NaSbO3/KTa0.5Sb0.5O3 on PrScO3(001); an ML model of a dielectric-dependent hybrid with spin–orbit coupling (remark: this method failed a lab check); conduction band offset E_c(KTa0.5Sb0.5O3) − E_c(NaSbO3): 2.08 eV
K0.5Na0.5Ta0.5Nb0.5O3/SrHfO3 on NaTaO3(001); an ML model of a dielectric-dependent hybrid with spin–orbit coupling (remark: this method failed a lab check); conduction band offset E_c(SrHfO3) − E_c(K0.5Na0.5Ta0.5Nb0.5O3): 2.64 eV
SrZr0.5Hf0.5O3/Ba0.5Pb0.5ZrO3 on PbSnO3(001); an ML model of a dielectric-dependent hybrid with spin–orbit coupling (remark: this method failed a lab check); conduction band offset E_c(Ba0.5Pb0.5ZrO3) − E_c(SrZr0.5Hf0.5O3): -0.95 eV
junction between β-Al0.25In0.25Ga1.5O3 and β-Al1.5In0.25Ga0.25O3 on β-Al0.75Ga1.25O3(001); an ML model of a dielectric-dependent hybrid with spin–orbit coupling (remark: this method failed a lab check); conduction band offset E_c(β-Al1.5In0.25Ga0.25O3) − E_c(β-Al0.25In0.25Ga1.5O3): 0.90 eV
junction between CaZrxHf1−xO3 (x = 0.25) and BiInO3 on PrScO3(001); an ML model of a dielectric-dependent hybrid with spin–orbit coupling (remark: this method failed a lab check); conduction band offset E_c(BiInO3) − E_c(CaZr0.25Hf0.75O3): -1.71 eV
junction between YInO3 and LaScxIn1−xO3 (x = 0.25) on YInO3(001); an ML model of a dielectric-dependent hybrid with spin–orbit coupling (remark: this method failed a lab check); conduction band offset E_c(LaSc0.25In0.75O3) − E_c(YInO3): 0.71 eV
PbZr0.5Hf0.5O3/PbTiO3 on BaTiO3(001); an ML model of a dielectric-dependent hybrid with spin–orbit coupling (remark: this method failed a lab check); conduction band offset E_c(PbTiO3) − E_c(PbZr0.5Hf0.5O3): -0.43 eV
junction between β-Al0.5In0.25Ga1.25O3 and β-Al1.25In0.5Ga0.25O3 on β-Ga2O3(001); an ML model of a dielectric-dependent hybrid with spin–orbit coupling (remark: this method failed a lab check); conduction band offset E_c(β-Al1.25In0.5Ga0.25O3) − E_c(β-Al0.5In0.25Ga1.25O3): 0.24 eV
junction between PbZrxSn1−xO3 (x = 0.25) and BaSnO3 on PbTiO3(001); an ML model of a dielectric-dependent hybrid with spin–orbit coupling (remark: this method failed a lab check); conduction band offset E_c(BaSnO3) − E_c(PbZr0.25Sn0.75O3): -1.06 eV
β-In0.5Ga1.5O3/β-Al1.5In0.5O3 on β-Ga2O3(001); an ML model of a dielectric-dependent hybrid with spin–orbit coupling (remark: this method failed a lab check); conduction band offset E_c(β-Al1.5In0.5O3) − E_c(β-In0.5Ga1.5O3): 1.13 eV
junction between BaTixGe1−xO3 (x = 0.5) and K0.5Na0.5Ta0.25Nb0.75O3 on SrTiO3(001); an ML model of a dielectric-dependent hybrid with spin–orbit coupling (remark: this method failed a lab check); conduction band offset E_c(K0.5Na0.5Ta0.25Nb0.75O3) − E_c(BaTi0.5Ge0.5O3): -1.37 eV
K0.5Ag0.5NbO3/KNbO3 on AgTaO3(001); an ML model of a dielectric-dependent hybrid with spin–orbit coupling (remark: this method failed a lab check); conduction band offset E_c(KNbO3) − E_c(K0.5Ag0.5NbO3): -0.10 eV
junction between β-(AlxGa1−x)2O3 (x = 0.375) and β-(AlxGa1−x)2O3 (x = 0.625) on β-Al1.5In0.5O3(010); an ML model of a dielectric-dependent hybrid with spin–orbit coupling (remark: this method failed a lab check); conduction band offset E_c(β-Al1.25Ga0.75O3) − E_c(β-Al0.75Ga1.25O3): 0.52 eV
junction between BiScO3 and KNbO3 on SrTiO3(001); an ML model of a dielectric-dependent hybrid with spin–orbit coupling (remark: this method failed a lab check); conduction band offset E_c(KNbO3) − E_c(BiScO3): -1.45 eV
β-AlIn0.25Ga0.75O3/β-Al0.25In0.25Ga1.5O3 on β-Al1.5Ga0.5O3(−201); an ML model of a dielectric-dependent hybrid with spin–orbit coupling (remark: this method failed a lab check); conduction band offset E_c(β-Al0.25In0.25Ga1.5O3) − E_c(β-AlIn0.25Ga0.75O3): -0.54 eV
junction between SrxCa1−xSnO3 (x = 0.5) and PbZrO3 on PbSnO3(001); an ML model of a dielectric-dependent hybrid with spin–orbit coupling (remark: this method failed a lab check); conduction band offset E_c(PbZrO3) − E_c(Sr0.5Ca0.5SnO3): 0.55 eV